{"compound": "tetragonal Ca5Sb3F", "space_group": "I4/mcm, tetragonal", "system": "(001) facet, from the bulk band edges", "method": "ML-r2SCAN+rVV10", "ionization potential [eV]": 3.81}
{"compound": "orthorhombic MgSi2O5", "space_group": "Cmcm, orthorhombic", "system": "(001) facet, from the bulk band edges", "method": "ML-r²SCAN", "ionization potential [eV]": 7.00}